crystal; symmetry; method; remark; result
Ca2In3CuRh6; P4/mmm; ML-DFT (r2SCAN); -; interband ε2 (2 eV) 17.7
tetragonal Ti4AgSr5; P4/mmm; ML-DFT (r2SCAN); -; rms Fermi velocity 2.35 ×10⁵ m/s
trigonal MnReBiO7; P-3; ML-r2SCAN+U+rVV10; -; predicted band gap with spin-orbit coupling 1.43 eV
a-Y0.55Hf0.33Ti0.12O1.725; -; ML-r2SCAN with HSE06's shift; "a learned potential made the glass; this method failed a lab check"; refractive index at 633 nm 2.057
TlMoI3ClO; Cm; ML-r2SCAN+U+rVV10; -; distance to the next conduction band of its spin 0.35 eV
Ba4Sr3Zn; Pmm2; ML-DFT (r2SCAN); -; transverse sound speed 1.34 km/s
tetragonal La37Pr3In4Cu; P-4; ML-DFT (r2SCAN); -; daylight through a 10 nm film 20.9 %
trigonal SnMoTeSeS2; P3m1; ML-r2SCAN+rVV10; -; isochoric specific heat at 298 K 0.283 J/(g K)
orthorhombic RaMoSeF4; Pbcm; ML-r2SCAN+U and HSE06; -; highest polar longitudinal frequency 542 cm-1
Ni3Zn5; Cmmm; ML-DFT (r2SCAN); -; cohesive energy 2.85 eV/atom
ZrCuAl; Imm2; ML-DFT (r2SCAN); -; unscreened plasma energy of free electrons 3.83 eV
monoclinic MnIn3Ga36N40(100); P21; ML-DFT (r2SCAN); -; tensile surface stress averaged over directions -0.14 N/m
rhombohedral Ni2Mn3O8; R-3m; ML-r2SCAN+U; -; electron mass (in the ab plane) 1.26 m_e
KYPbS4; P21; ML-r2SCAN+rVV10 and r2SCAN; -; largest shear d 11.8 pC/N
orthorhombic KBi(SO4)Cl2; P212121; ML-DFT (r2SCAN); -; largest clamped film e31f 0.216 C/m²
Al3O3(PO4); R3m; ML-DFT (r2SCAN); -; minimum lattice thermal conductivity 2.38 W/(m K)
rhombohedral Sc2Co2O7; R-3; ML-r2SCAN+U shifted to the HSE06 gap; -; refractive index at 589 nm (along c) 3.25
orthorhombic Sc2S2ICl; Pmm2; ML-r2SCAN with spin–orbit coupling; -; valence spin splitting 0.00 meV
monoclinic Mg2Si2As3P(100); C2; ML-DFT (r2SCAN); -; tensile surface stress averaged over directions 1.16 N/m
Pb3Mg3(SeO6)(PO4)2; P321; ML-r2SCAN shifted to the HSE06 gap; -; refractive index at 589 nm (across c) 1.86
γ-Mg2GeO4(110)/orthorhombic SrHfO3(010); -; ML-r2SCAN+rVV10; -; interface dipole 1.22 eV
orthorhombic CoB5Pd6; Immm; ML-DFT (r2SCAN); -; highest plasma frequency 4.13 eV
tetragonal SrMg2Sc12Cu7Rh15; P4/mmm; ML-DFT (r2SCAN); -; interband ε2 (0.75 eV) 55
orthorhombic La3Al14Pt11Au14; Cmmm; ML-DFT (r2SCAN); -; reflectance (550 nm) 54.0 %